Within ML-HSE06, on the structure from r2SCAN+rVV10, AlGaCdSe3S (P1, no. 1) is found to have an electronic contribution to the relative permittivity at the HSE06 level of 5.63.
Within ML-r2SCAN, Pb3SnGe4Te8 (Cm) is found to have an optical dielectric constant calculated with r2SCAN of 31.5.